compound  space group  system  functional  remark  result
I4/m Nb5Se4(110) on I4/mmm TaNi2(001)  -  -  ML-r²SCAN+rVV10  this method failed a lab check  interfacial work of separation 2.27 J/m²
CoZrO3  Pnma  -  ML-DD-RSH-CAM with spin-orbit coupling  -  estimated bandgap energy 4.63 eV
In0.5Ga0.5As0.9375Sb0.0625–In0.5Al0.5As heterointerface (substrate: InP(001))  -  -  ML-HSE06 with spin–orbit coupling  this method failed a lab check  VBM of In0.5Ga0.5As0.9375Sb0.0625 relative to In0.5Al0.5As 0.36 eV
RuZn4Al  F-43m, no. 216  -  ML-PBEsol  -  shear modulus G 72 GPa
ZnFe5  F-43m  -  ML-r2SCAN  -  estimated bandgap energy 0.00 eV
Fe3Al2O2N  P-3m1, no. 164  (0001) surface plane  ML-r2SCAN  -  vacuum work function 5.72 eV
Lu5Cu4Nb10Te20  C2/m, no. 12  (001) surface plane  ML-r2SCAN  -  γ_surf 0.39 J/m²
Cu2MnPaO6  P1, no. 1  (110) surface plane, from the bulk band edges  ML-r²SCAN+U  -  VBM depth below vacuum 5.61 eV